YPSe3S (P1) / ML-r2SCAN+rVV10 and r2SCAN / αe 1.26
α-zirconium nitride bromide / ML-r2SCAN+rVV10 / F_vib including zero-point energy at 50 K 52.4 meV/atom
Cs4RbSc2TlCl12 (C2/c) / ML-r2SCAN+rVV10 / volumetric mass density 3.39 g/cm^3
InRhPdP2 (I-4m2) / ML-r2SCAN meta-GGA / reflectivity at 450 nm 49.0 %